Rough figures, taken from calculations and perturbed at random

With approximate HSE06 hybrid DFT, we obtain for Ag_{Zn}–Na_{Zn} in zinc-blende SZn a binding energy (neutral defects, positive means attraction) of 0.97 eV. Calculations on P_{Si}–S_{O} in quartz (O2Si) in P3_221 with approximate HSE06 hybrid DFT (remark: S_O(+2) may not be converged; the host may rearrange around S_O(+2)) yield a binding energy (Fermi level at the valence band maximum, positive means attraction) of -1.33 eV. Calculations on Y on Hf's site next to Y on Hf's site in HfO2 in Pca21 with approximate HSE06 hybrid DFT yield a binding energy (neutral defects, positive means attraction) of 0.48 eV. With approximate HSE06 hybrid DFT, we obtain for B_{C}–Si_{C} in 4H-CSi a binding energy ((B_{C}–Si_{C})^{+} from B_{C}^{0} + Si_{C}^{+}, positive means attraction) of 1.17 eV. With approximate HSE06 hybrid DFT, we obtain for C_{Ga}–F_{N} in wurtzite GaN in P6_3mc a binding energy (neutral defects, positive means attraction) of 1.69 eV. With approximate HSE06 hybrid DFT, we obtain for N on C's site next to P on C's site in C in Fd-3m a binding energy (neutral defects, positive means attraction) of 2.23 eV. With approximate HSE06 hybrid DFT, we obtain for Si_{As}–Zn_{Ga} in zinc-blende AsGa a binding energy ((Si_{As}–Zn_{Ga})^{2-} from Si_{As}^{-} + Zn_{Ga}^{-}, positive means attraction) of -0.89 eV. With approximate HSE06 hybrid DFT, we obtain for Si_{Sc}–Si_{Sc} in C-type O3Sc2 a binding energy ((Si_{Sc}–Si_{Sc})^{3+} from Si_{Sc}^{+} + Si_{Sc}^{+} + h⁺, positive means attraction) of 0.56 eV.